Machine-learning estimates, not calculations

At the estimated r²SCAN+rVV10 level, a PdSb2(111)/YPt2(111) junction shows a work of separation per unit area of 2.89 J/m2.

According to estimated r²SCAN+rVV10, Co(0001) on Al-ended Ti3AlC2(0001) (312 MAX structure) (remark: this method has passed no lab check, and failed one on pairs that react) has an interface separation energy of 3.82 J/m2.